Machine-learning estimates, not calculations

{"compound": "orthorhombic BaSiO₃ (001) with a PbFCl-type BaHCl (001) overlayer", "method": "surrogate r²SCAN+rVV10", "interfacial work of separation [J/m2]": 0.56}
{"compound": "Pnma Pd3B(001) on Im-3m K(100)", "method": "surrogate r²SCAN+rVV10", "interfacial work of separation [J/m2]": 1.4}
{"compound": "I4/mmm In(110) on P-6m2 MoC(10-10)", "method": "surrogate r²SCAN+rVV10", "interfacial work of separation [J/m2]": 1.88}
{"compound": "I4/m Ti5Te4(110) on Pm-3m TbZn(100)", "method": "surrogate r²SCAN+rVV10", "interfacial work of separation [J/m2]": 1.88}
{"compound": "monoclinic Nb₂Se₃ (101̄) with a cubic LaH₂ (111) overlayer", "method": "surrogate r²SCAN+rVV10", "interfacial work of separation [J/m2]": 1.49}
{"compound": "trigonal BaZnO₂ (101̄0) with a hexagonal K₃P (101̄0) overlayer", "method": "surrogate r²SCAN+rVV10", "interfacial work of separation [J/m2]": 1.08}
{"compound": "CoAl(110) on Ca-ended CaZrO3(010) (orthorhombic perovskite structure)", "method": "surrogate r²SCAN+rVV10", "remark": "this method failed a lab check: a work of adhesion's change between two substrates", "interfacial work of separation [J/m2]": 1.01}
{"compound": "cubic LiBr (100) with a trigonal Si₃N₄ (101̄0) overlayer", "method": "surrogate r²SCAN+rVV10", "interfacial work of separation [J/m2]": 0.99}
{"compound": "La (001) on a WSi-terminated W5Si3-type W₅Si₃ (110) substrate", "method": "surrogate r²SCAN+rVV10", "remark": "this method has passed no lab check, and failed one on pairs that react", "interfacial work of separation [J/m2]": 3.02}
{"compound": "P4/mmm FePt(101) on R-3m KLaTe2(0001)", "method": "surrogate r²SCAN+rVV10", "remark": "this method failed a lab check: work of separation", "interfacial work of separation [J/m2]": 0.37}
{"compound": "α-Pt₂Si (101) with an α-Al (100) overlayer", "method": "surrogate r²SCAN+rVV10", "interfacial work of separation [J/m2]": 2.93}
{"compound": "cubic Mo₃Si (110) with a monoclinic Pt₃Si (111̄) overlayer", "method": "surrogate r²SCAN+rVV10", "interfacial work of separation [J/m2]": 4.83}
{"compound": "cubic LaSe (100) with a hexagonal Tm (0001) overlayer", "method": "surrogate r²SCAN+rVV10", "interfacial work of separation [J/m2]": 1.54}
{"compound": "rhombohedral LaAlO₃ (101̄1) with a cubic LaRh₂ (111) overlayer", "method": "surrogate r²SCAN+rVV10", "remark": "this method failed a lab check: work of separation", "interfacial work of separation [J/m2]": 1.87}
{"compound": "α-Pt₂Si (100) with an orthorhombic Ir₂Si (100) overlayer", "method": "surrogate r²SCAN+rVV10", "interfacial work of separation [J/m2]": 3.93}
{"compound": "Pm-3m Ti3InN(100) on F-43m SiC(110)", "method": "surrogate r²SCAN+rVV10", "remark": "this method failed a lab check: work of separation", "interfacial work of separation [J/m2]": 3.89}
{"compound": "cubic KZnF₃ (100) with a cubic ScPt₃ (110) overlayer", "method": "surrogate r²SCAN+rVV10", "remark": "this method failed a lab check: work of separation", "interfacial work of separation [J/m2]": 1.71}
{"compound": "Fm-3m HoTe(100) on F-43m AlSb(110)", "method": "surrogate r²SCAN+rVV10", "remark": "this method failed a lab check: work of separation", "interfacial work of separation [J/m2]": 0.9}
{"compound": "trigonal BiPO₄ (0001) with an orthorhombic Pb₃O₄ (110) overlayer", "method": "surrogate r²SCAN+rVV10", "interfacial work of separation [J/m2]": 0.61}
{"compound": "cubic LuMg (111) with a hexagonal Re (101̄0) overlayer", "method": "surrogate r²SCAN+rVV10", "interfacial work of separation [J/m2]": 4.01}
{"compound": "D03 LaMg₃ (110) with a cubic PdCu₃ (100) overlayer", "method": "surrogate r²SCAN+rVV10", "interfacial work of separation [J/m2]": 2.98}
{"compound": "P4/nmm LaOBr(001) on I-42d MgSiAs2(001)", "method": "surrogate r²SCAN+rVV10", "interfacial work of separation [J/m2]": 0.29}
{"compound": "pyrite-type PdAs₂ (100) with an orthorhombic ZrGe₂ (010) overlayer", "method": "surrogate r²SCAN+rVV10", "interfacial work of separation [J/m2]": 2.36}
{"compound": "tetragonal BaHI (001) with a tetragonal InGaP₂ (100) [zincblende (110)] overlayer", "method": "surrogate r²SCAN+rVV10", "interfacial work of separation [J/m2]": 0.2}